According to ML-r2SCAN+rVV10, amorphous Sb₆P₂Te₈₇S₅ (remark: a learned potential made the glass) has a Young modulus of 19.3 GPa.
At the ML-r2SCAN level, amorphous Ni₈₇Ti₁₃ (remark: a learned potential made the glass; the modulus is about 15% above a fully relaxed glass's) shows a Young modulus of 130 GPa.